Calculated results with some random noise added

approximate HSE06 predicts that S replacing O adjacent to a Li interstitial (S<sub>O</sub>–Li<sub>i</sub>) in monoclinic HfO<sub>2</sub> (remark: a level of S_O–Li_i may be missing) has an association energy (S<sub>O</sub> (q = +2) + Li<sub>i</sub> (q = +1) -> (S<sub>O</sub>-Li<sub>i</sub>) (q = +3), isolated defects minus complex) of 0.05 eV.
approximate HSE06 predicts that C replacing O adjacent to Ti replacing Al (C<sub>O</sub>–Ti<sub>Al</sub>) in α-Al<sub>2</sub>O<sub>3</sub> [R-3c] has an association energy (C<sub>O</sub> (q = 0) + Ti<sub>Al</sub> (q = +1) -> (C<sub>O</sub>-Ti<sub>Al</sub>) (q = +1), isolated defects minus complex) of 0.77 eV.
approximate HSE06 gives Ge replacing Si adjacent to vanadium replacing Si in 4H-SiC an association energy (E<sub>F</sub> at the VBM, isolated defects minus complex) of 0.21 eV.